About these data: all values are estimated by a machine-learned model of the named method and are neither calculated nor measured. Some random noise has been added.

For the Eb (positive means attraction) for neutral pair from neutral constituents for the Sb_C-Pd_i complex in diamond (carbon), the estimated HSE06 hybrid DFT value is 1.2 eV.
For a pair made of a substitutional Pd impurity at the Zn site and a substitutional Si impurity at the Zn site (Pd_{Zn}–Si_{Zn}) in wurtzite zinc oxide (P6₃mc), the estimated HSE06 hybrid DFT pairing energy for neutral defects (positive = bound) is 2.3 eV.
Within estimated HSE06 hybrid DFT, the binding energy (positive if they attract) (between neutral defects) for a lanthanum dopant on a tin site complexed with interstitial copper in α-stannous oxide comes to 0.4 eV.
The short answer is that the estimated HSE06 hybrid DFT complex binding energy (positive if bound) for neutral defects for the Ca_Ga–Nb_i pair in InGaZnO4 (#10, ordered alloy) is about 4.03 eV.
The estimated HSE06 hybrid DFT data give the pair binding energy (> 0 is attractive) for neutral defects for a defect pair of a lithium substitutional on silicon and a bismuth substitutional on carbon (Li_Si–Bi_C) in 4H-silicon carbide as 5.8 eV.
The estimated HSE06 hybrid DFT prediction for the binding energy (positive if they attract) (between neutral defects) of a Ca–Ni defect pair ($\mathrm{Ca_{In}}$–$\mathrm{Ni_{i}}$) in cubic indium sesquioxide is 3.10 eV.
With exchange and correlation described by estimated HSE06 hybrid DFT, the complex binding energy (neutral pair from neutral constituents, > 0 is attractive) for a C–N defect pair (CAs–NAs) in AsGa is -0.3 eV.
The association energy for neutral defects (positive if bound) obtained with estimated HSE06 hybrid DFT for indium on the boron site paired with an interstitial tantalum atom in zinc blende BN is 0.6 eV.
With estimated HSE06 hybrid DFT, the pairing energy (isolated neutral defects minus neutral pair, positive if bound) for a defect pair in 1L-WSe₂ with a single H atom replacing Se next to one N atom adsorbed on the sheet is about 3.47 eV.
The table lists the estimated HSE06 hybrid DFT E_bind (neutral pair from neutral constituents, positive if bound) for a pair made of substitutional vanadium on the W site and Zn in an interstitial position in 2H-WSe2 (P6_3/mmc, hexagonal) as 2.0 eV.
Here the binding energy (positive if they attract) (between neutral defects) for an O–O defect pair (O_C–O_C) in 3C-SiC is given by estimated HSE06 hybrid DFT as 0.8 eV.
In the case of a pair made of a Na interstitial and a P atom occupying a Ca lattice site (Na_i–P_Ca) in calcium fluoride (#225), the binding energy (positive if they attract) (between neutral defects) from estimated HSE06 hybrid DFT is about 1.17 eV.
The table lists the estimated HSE06 hybrid DFT pair binding energy for an added Pt atom on top of the layer adjacent to As at a site normally held by Mo in 1L-MoS₂ (remark: all defects neutral) as 2.9 eV.
Result for a Ce vacancy neighboring Ni in an interstitial position in ceria (CeO$_{2}$), estimated HSE06 hybrid DFT level, binding energy (positive if they attract) (between neutral defects): 4.87 eV.
The estimated HSE06 hybrid DFT functional places the complex binding energy (neutral pair from neutral constituents, positive = bound) for a pair made of a N monovacancy and a substitutional Sn impurity at the Al site (V_N–Sn_Al) in AlN (aluminum nitride) at 2.4 eV.
